- Zr5V3C3Se4 [I4/mmm]: ML-r2SCAN+rVV10 ε″(633 nm) 13.2
- YbPt2Si2 [P4/nmm]: ML-r2SCAN meta-GGA ε″(633 nm) 12.2
- HfTiSe4 [C2/m]: ML-r2SCAN+rVV10 ε″(633 nm) 13.3
- PtNb2 [Pnnm]: ML-r2SCAN meta-GGA ε″(633 nm) 31.9
- LaTiNbN3 [P2_1/m]: ML-r2SCAN meta-GGA ε″(633 nm) 10.5
- Co7Al [P-6m2]: ML-r2SCAN meta-GGA ε″(633 nm) 27.7
- La2MgCu2Ir4 [R3m]: ML-r2SCAN meta-GGA ε″(633 nm) 26.2
- ZrNbO4 [P2/m]: ML-r2SCAN+rVV10 ε″(633 nm) 1.5
- Pr12Re5C15 [P-62m]: ML-r2SCAN meta-GGA ε″(633 nm) 14.2
- Sc3Nb6Pt2Al [R-3m]: ML-r2SCAN meta-GGA ε″(633 nm) 26.5
- Al2V3Zn2RuN2 [P4/mmm]: ML-r2SCAN meta-GGA ε″(633 nm) 22.4
- K8Zn3AgSn3 [P2_1]: ML-r2SCAN+rVV10 ε″(633 nm) 12.1
- La2Nb2ZnSi3Ge3Se [P4/mmm]: ML-r2SCAN meta-GGA ε″(633 nm) 19.1
- YTe4ZnAl2 [P4/mbm]: ML-r2SCAN meta-GGA ε″(633 nm) 3.2
- Gd24Lu16Zn10Pb5 [Cmmm]: ML-r2SCAN meta-GGA ε″(633 nm) 17.6
- Y5Sb2PtSe2 [P1]: ML-r2SCAN meta-GGA ε″(633 nm) 6.4
- BaIr2Bi2 [I4/mmm]: ML-r2SCAN meta-GGA ε″(633 nm) 15.3
- Mg3Mn2AgIn3 [P-62m]: ML-r2SCAN meta-GGA ε″(633 nm) 25.4
- Mg3Au2Al4 [C2/m]: ML-r2SCAN meta-GGA ε″(633 nm) 28.1
- Rh6Sr5Sb [P6_3/mcm]: ML-r2SCAN meta-GGA ε″(633 nm) 15.0
- Ir2InB [Imm2]: ML-r2SCAN meta-GGA ε″(633 nm) 17.0
- Ba4Mg3 [I4/mmm]: ML-r2SCAN meta-GGA ε″(633 nm) 9.6
- Hf2PtCu [P2_1/m]: ML-r2SCAN meta-GGA ε″(633 nm) 19.0
- Sm2ZnAs [Amm2]: ML-r2SCAN meta-GGA ε″(633 nm) 10.0